Within ML-r2SCAN, cubic Ni$_3$CoMn$_4$As$_4$ (P$\bar{4}$3m, No. 215) is found to have a magnetisation μ$_{0M}$ of 1.179 T. Within ML-r2SCAN, tetragonal cadmium orthogermanate (P4$_1$22, No. 91) (at 300 K) is found to have a κ-weighted median phonon speed of 2.75 km s⁻¹.